Surrogate-model predictions

| crystal | method | remark | interfacial work of separation [J m⁻²] |
|---|---|---|---|
| Pm-3m TbZn(100) on Pnma NaMgF3(010) | surrogate r²SCAN+rVV10 | this method failed a lab check: work of separation | 0.94 |
| Na2S(110) [Fm-3m]/NiF2(110) [P4_2/mnm] stack | surrogate r²SCAN+rVV10 | - | 1.12 |
| BaSiO3(001) [P2_12_12_1]/BaWO4(101) [I4_1/a] stack | surrogate r²SCAN+rVV10 | - | 0.66 |
| interface between Co(0001) and BaF2(110) | surrogate r²SCAN+rVV10 | this method failed a lab check: a work of adhesion's change between two substrates | 0.44 |
| MoO2(10-1) [P2_1/c]/TiSb2(112) [I4/mcm] stack | surrogate r²SCAN+rVV10 | - | 1.63 |
| RuO2(100) [P4_2/mnm]/NbRh3(110) [Pm-3m] stack | surrogate r²SCAN+rVV10 | - | 3.5 |
| NaErS2(0001) [R-3m]/Ag3AsS4(010) [Pmn2_1] stack | surrogate r²SCAN+rVV10 | - | 0.4 |
| Zr3O(11-23) [R-3c]/TiSi(001) [Pnma] stack | surrogate r²SCAN+rVV10 | - | 3.46 |
| Sc3InN(110) [Pm-3m]/PbSe(110) [Fm-3m] stack | surrogate r²SCAN+rVV10 | this method failed a lab check: work of separation | 2.09 |
| P6222 NbSi2(10-10) on P63/mcm Zr5Si3(10-10) | surrogate r²SCAN+rVV10 | - | 3.89 |
| Pd7Se4(110) [P2_12_12]/Ti2InN(0001) [P6_3/mmc] stack | surrogate r²SCAN+rVV10 | - | 4.3 |
| Ag2BaGeS4(100) [I-42m]/K2PtCl4(100) [P4/mmm] stack | surrogate r²SCAN+rVV10 | - | 0.25 |
| TaIr3(111) [Pm-3m]/Cu(100) [Fm-3m] stack | surrogate r²SCAN+rVV10 | - | 4.03 |
| Na2Se(110) [Fm-3m]/BaTiSi3O9(0001) [P-6c2] stack | surrogate r²SCAN+rVV10 | - | 0.89 |
| interface between Mg(0001) and zinc blende-type BN(110) | surrogate r²SCAN+rVV10 | this method failed its lab check | 0.84 |
| ScS(100) [Fm-3m]/LaPt2(100) [Fd-3m] stack | surrogate r²SCAN+rVV10 | - | 1.57 |
| interface between V(110) and O-terminated PdCoO2(0001) | surrogate r²SCAN+rVV10 | this method has passed no lab check, and failed one on pairs that react | 6.38 |
| I4/m Ti5Se4(110) on P213 PtAl(100) | surrogate r²SCAN+rVV10 | - | 1.45 |
| HfO2(100) [P4_2/nmc]/PbSb2O6(10-11) [P-31m] stack | surrogate r²SCAN+rVV10 | - | 1.72 |
| Ru(0001) [P6_3/mmc]/Ni(100) [Fm-3m] stack | surrogate r²SCAN+rVV10 | - | 5.26 |
| La(111) on B2O3(01−11) (trigonal boria structure) | surrogate r²SCAN+rVV10 | this method failed a lab check: a work of adhesion's change between two substrates | 0.84 |
| Bi(0001) [R-3m]/Sb2S3(100) [Pnma] stack | surrogate r²SCAN+rVV10 | this method failed a lab check: work of separation | 0.25 |
| NdCd(111) [Pm-3m]/Al(111) [Fm-3m] stack | surrogate r²SCAN+rVV10 | - | 2.1 |
| R-3m KBiS2(10-14) on R-3c AlF3(10-14) | surrogate r²SCAN+rVV10 | - | 0.51 |
| TmMg(110) [Pm-3m]/NiMnSb(111) [F-43m] stack | surrogate r²SCAN+rVV10 | - | 2.59 |
| InTe(100) [Fm-3m]/Ca3BiN(100) [Pm-3m] stack | surrogate r²SCAN+rVV10 | this method failed a lab check: work of separation | 1 |
| SrO2(001) [I4/mmm]/CuI(10-10) [P6_3mc] stack | surrogate r²SCAN+rVV10 | - | 0.26 |
| Ag2F(10-10) [P-3m1]/ZnSe(100) [F-43m] stack | surrogate r²SCAN+rVV10 | this method failed a lab check: work of separation | 1.31 |
| Ca(110) [Fm-3m]/KNdTe2(10-14) [R-3m] stack | surrogate r²SCAN+rVV10 | this method failed a lab check: work of separation | 0.7 |
| Sc3InN(100) [Pm-3m]/LiGa(110) [Fd-3m] stack | surrogate r²SCAN+rVV10 | - | 1.74 |
| interface between RuAl(110) and LaAlO3(11−20) | surrogate r²SCAN+rVV10 | this method failed a lab check: a work of adhesion's change between two substrates | 1.69 |
| I-42m Cu2CdSiTe4(001) on F-43m GaSb(100) | surrogate r²SCAN+rVV10 | - | 1.21 |